Calculated results with some random noise added

approximate HSE06 predicts that substitutional Si on the Zr site directly beside one Mg atom in place of a host Zr atom in monoclinic ZrO2 (remark: the host may rearrange around Mg_Zr–Si_Zr(+1); a lower state of Mg_Zr–Si_Zr(+1) may be missing) has a stabilization energy of the pair in Mg_Zr(0) + Si_Zr(+1) → Mg_Zr–Si_Zr(+1) of 1.3 eV.

approximate HSE06 predicts that a vacant O site directly beside one Y atom in place of a host Hf atom in monoclinic HfO2 has a stabilization energy of the pair in Y_Hf(-1) + v_O(+2) → Y_Hf–v_O(+1) of 0.75 eV.

approximate HSE06 gives the Ge_Si-S_O complex in α-quartz SiO2 a binding energy (positive if they attract) (Ge_Si(0) + S_O(0) → Ge_Si–S_O(0)) of 0.8 eV.

approximate HSE06 gives Ga on In's site next to Mo on In's site in bixbyite In2O3 an association energy for Ga_In(0) + Mo_In(+2) → Ga_In–Mo_In(+2) of 0.4 eV.